Ti10Ga2Fe6Si6Sb (P-62m) by ML-PBEsol -> intrinsic resistivity at 300 K 109 uOhm cm
monoclinic Ba1 Zn2 (No. 15) by ML-r2SCAN -> intrinsic resistivity at 300 K 80 uOhm cm